Surrogate-model predictions

At the ML-HSE06 level, a complex of substitutional Ge on the Al sublattice and Se replacing an O atom in α-Al2O3 (remark: shallow levels aren't counted) shows an energy of the -2/-3 transition above the valence band top of 7.6 eV.

According to ML-predicted HSE06, the Br_O-Sn_Si complex in α-quartz SiO2 (space group P3221) (remark: shallow levels aren't counted) has a transition level above valence band (+2/+1) of 0.16 eV.

According to surrogate HSE06, one Y atom in place of a host Hf atom in the first coordination shell of the Li interstitial in monoclinic HfO2 (remark: shallow levels aren't counted) has a thermodynamic charge transition level (0/-1) from the valence band of 5.58 eV.

According to ML-predicted HSE06, C on Si's site next to interstitial Li in 4H-SiC (space group P63mc) (remark: shallow levels aren't counted) has a +1/-1 level, VBM-referenced of 2.7 eV.

At the estimated HSE06 level, substitutional phosphorus on the tin sublattice next to tungsten in place of one tin atom in litharge-type SnO (remark: shallow levels aren't counted) shows a location of ε(+3/+1) above the valence band edge of 0.03 eV.

At the ML-estimated HSE06 level, Sb on the Si sublattice with Cu at an interstitial site as its nearest neighbour in diamond cubic Si (space group Fd-3m) (remark: shallow levels aren't counted) shows a position of the +2/+1 level above the VBM of 0.63 eV.

According to surrogate HSE06, As substituting for Zr paired with substitutional Mg on the Zr sublattice in HfZrO4 (space group Pc) (an ordered alloy) (remark: shallow levels aren't counted) has a -3/-5 charge-state transition energy above the VBM of 5 eV.

At the estimated HSE06 level, the Re_Al-Co_i complex in wurtzite AlN (space group P63mc) (remark: shallow levels aren't counted) shows a (0/-1) level measured from the valence band maximum of 4.76 eV.

At the ML-estimated HSE06 level, a single Ti atom replacing Zr paired with one Te atom in place of a host O atom at nearest-neighbour distance in baddeleyite (ZrO2) (remark: shallow levels aren't counted) shows a +2/0 ionization level above the VBM of 1.98 eV.

According to ML-estimated HSE06, a nearest-neighbor pair of a Sn atom occupying a B site and Si at a B site in c-BAs (remark: shallow levels aren't counted) has a position of the +1/0 level above the VBM of 1.81 eV.

At the ML-HSE06 level, a B atom occupying a Be site paired with Ge substituting for Be in wurtzite BeO (remark: shallow levels aren't counted) shows a E(-4/-5) − E_VBM of 9.05 eV.

According to ML-HSE06, a complex of an extra, interstitial Cu atom and a Li atom at an interstitial site in hexagonal La2O3 (space group P-3m1) (remark: shallow levels aren't counted) has a transition level above valence band (+4/+3) of 0.37 eV.